Surrogate-model predictions

tetragonal NbPd$_{3}$(112) on top of cubic CdF$_{2}$(110) / surrogate r2SCAN+rVV10 (remark: this method failed a lab check: work of separation) / work per unit area to separate the interface into two free surfaces: 1.77 J m⁻²
hexagonal Mg(0001) on top of orthorhombic NbB(010) / surrogate r2SCAN+rVV10 / work per unit area to separate the interface into two free surfaces: 2.75 J m⁻²
Pnna BiTaO4(010) on P-3m1 Ba5Ta4O15(0001) / surrogate r2SCAN+rVV10 / work per unit area to separate the interface into two free surfaces: 1.07 J m⁻²
C15 HfMo$_{2}$(110) on top of monoclinic ScNbO$_{4}$(110) / surrogate r2SCAN+rVV10 (remark: this method failed a lab check: work of separation) / work per unit area to separate the interface into two free surfaces: 2.35 J m⁻²
α2-Ti$_{3}$Al(20-21) on top of orthorhombic PtSi(100) / surrogate r2SCAN+rVV10 / work per unit area to separate the interface into two free surfaces: 3.93 J m⁻²
R-3m PtTe(0001) on P6422 TaSi2(0001) / surrogate r2SCAN+rVV10 / work per unit area to separate the interface into two free surfaces: 1.36 J m⁻²
orthorhombic InS(100) on top of hexagonal SrP(10-10) / surrogate r2SCAN+rVV10 / work per unit area to separate the interface into two free surfaces: 1.16 J m⁻²
hexagonal Sr(0001) on top of γ-Sr$_{2}$GeSe$_{4}$(100) / surrogate r2SCAN+rVV10 (remark: this method failed a lab check: work of separation) / work per unit area to separate the interface into two free surfaces: 1.62 J m⁻²
orthorhombic Ru$_{5}$Si$_{3}$(010) on top of L-Mg$_{2}$NF(101) / surrogate r2SCAN+rVV10 (remark: this method failed a lab check: work of separation) / work per unit area to separate the interface into two free surfaces: 1.39 J m⁻²
P4/mmm FePt(101) on P4/mmm CuAu(110) / surrogate r2SCAN+rVV10 / work per unit area to separate the interface into two free surfaces: 2.99 J m⁻²
I4/mmm WSi2(110) on Pna21 ZnCl2(110) / surrogate r2SCAN+rVV10 (remark: this method failed a lab check: work of separation) / work per unit area to separate the interface into two free surfaces: 0.97 J m⁻²
Pb(111) deposited on RuSi(110) / surrogate r2SCAN+rVV10 (remark: this method has passed no lab check, and failed one on pairs that react) / reversible work per unit area to separate the interface into two free surfaces: 1.52 J m⁻²
tetragonal MnIr(112) on top of rhombohedral KYS$_{2}$(0001) / surrogate r2SCAN+rVV10 (remark: this method failed a lab check: work of separation) / work per unit area to separate the interface into two free surfaces: 0.51 J m⁻²
bcc K(110) on top of tetragonal PdHg(110) / surrogate r2SCAN+rVV10 / work per unit area to separate the interface into two free surfaces: 1.08 J m⁻²
cubic Ge(110) on top of tetragonal Dy$_{2}$O$_{2}$Te(103) / surrogate r2SCAN+rVV10 / work per unit area to separate the interface into two free surfaces: 0.99 J m⁻²
cubic VN(100) on top of L21 Co$_{2}$MnAl(100) / surrogate r2SCAN+rVV10 / work per unit area to separate the interface into two free surfaces: 4.4 J m⁻²